Surrogate-model predictions

| formula | theory | remark | result |
|---|---|---|---|
| HfSiO4(110) (I41/amd)/AlGaN2(100) (Pmc21) [wurtzite (11-20)] interface | ML-estimated r2SCAN+rVV10 | - | work of interfacial separation 1.2 J m⁻² |
| Rb2TeCl6(111) (Fm-3m)/InN(0001)A (P63mc) interface | ML-estimated r2SCAN+rVV10 | - | work of interfacial separation 0.7 J m⁻² |
| Mg2Ge(111) (Fm-3m)/4H SiC(10-10) interface | ML-estimated r2SCAN+rVV10 | - | work of interfacial separation 1.7 J m⁻² |
| VTc(110) (Pm-3m)/Si(110) (Fd-3m) interface | ML-estimated r2SCAN+rVV10 | this method failed a lab check: work of separation | work of interfacial separation 4.1 J m⁻² |
| NbTe2(10-1) (C2/m)/Ti5Al2C3(0001) (R-3m) interface | ML-estimated r2SCAN+rVV10 | - | work of interfacial separation 2.2 J m⁻² |
| Lu2O3(110) (Ia-3)/TlCl(110) (Pm-3m) interface | ML-estimated r2SCAN+rVV10 | - | work of interfacial separation 1.1 J m⁻² |
| Pt3Sn(111) on CdF2(111) (fluorite structure) | ML-estimated r2SCAN+rVV10 | this method failed a lab check: a work of adhesion's change between two substrates | work of separation (WoS) 0.7 J m⁻² |
| Pm-3m LaPb3(100) on Fm-3m ScN(100) | ML-estimated r2SCAN+rVV10 | this method failed a lab check: work of separation | work of interfacial separation 0.9 J m⁻² |